Machine-learning estimates, not calculations

- monoclinic Ga₂O₃, defect pair of rhenium substituting for gallium and an interstitial sodium atom: surrogate HSE06 (remark: shallow levels aren't counted) double donor level (2+/1+) above E_v 3.16 eV
- SiC (P63mc), Bi migration by the vacancy mechanism, 4H, on Si's site, paired with a vacancy of Si, charge 0: estimated r²SCAN migration barrier 5.19 eV
- garnet Y₃Al₅O₁₂, boron diffusing interstitially, +1 charge state: ML-predicted r²SCAN migration barrier 1.21 eV
- zinc-blende ZnS (F-43m), Hf on Zn's site next to Si on Zn's site: ML-estimated HSE06 association energy (positive = bound) for neutral pair from neutral constituents 0.53 eV
- monoclinic hafnium zirconium oxide HfZrO₄ (#7), defect pair of lanthanum substituting for zirconium and silicon substituting for zirconium, ordered arrangement of the alloy atoms: estimated HSE06 association energy (positive = bound) for La_Zr⁰ + Si_Zr¹⁺ ⇌ (La_Zr-Si_Zr)¹⁺ 0.64 eV
- α-quartz GeO2 (P3121), F on O's site next to W on Ge's site: ML-HSE06 association energy (positive = bound) for F_O¹⁺ + W_Ge²⁺ ⇌ (F_O-W_Ge)³⁺ -1.01 eV
- diamond-cubic Ge (#227), defect pair of substitutional carbon and substitutional chlorine: ML-predicted HSE06 association energy (positive = bound) for neutral pair from neutral constituents 0.91 eV
- β-Si₃N₄, defect pair of silver substituting for silicon and tin substituting for silicon: surrogate HSE06 (remark: shallow levels aren't counted) triple acceptor level (2−/3−) above E_v 3.02 eV
- hexagonal La₂O₃, defect pair of manganese substituting for lanthanum and an interstitial lithium atom: ML-HSE06 association energy (positive = bound) for Fermi level at the conduction band minimum 0.6 eV
- corundum (Al₂O₃), defect pair of carbon substituting for oxygen and an interstitial fluorine atom: surrogate HSE06 association energy (positive = bound) for C_O²⁺ + Fᵢ¹⁻ ⇌ (C_O-Fᵢ)¹⁺ 3.1 eV
- o-HfO₂ (#29), defect pair of indium substituting for hafnium and an interstitial copper atom: surrogate HSE06 association energy (positive = bound) for In_Hf¹⁻ + Cuᵢ³⁻ ⇌ (In_Hf-Cuᵢ)⁴⁻ 0.15 eV
- C (Fd-3m), Pt on C's site next to vanadium (V, which isn't a vacancy) on C's site: ML-estimated HSE06 (remark: shallow levels aren't counted) double acceptor level (1−/2−) above E_v 4.97 eV
- diamond cubic Si (#227), defect pair of substitutional carbon and a native silicon interstitial: ML-predicted HSE06 association energy (positive = bound) for C_Si⁰ + Siᵢ²⁺ ⇌ (C_Si-Siᵢ)²⁺ 0.77 eV
- wurtzite GaN (#186), defect pair of indium substituting for gallium and an interstitial chlorine atom: ML-estimated HSE06 association energy (positive = bound) for Fermi level at the conduction band minimum 0.23 eV
- rhombohedral LaAlO₃, defect pair of bromine substituting for oxygen and iron substituting for aluminum: estimated HSE06 (remark: shallow levels aren't counted) donor level (1+/0) below E_c 2.09 eV
- cubic Y2O3 (Ia-3), Li on Y's site next to Te on O's site: estimated HSE06 association energy (positive = bound) for Li_Y²⁻ + Te_O⁰ ⇌ (Li_Y-Te_O)²⁻ 1.43 eV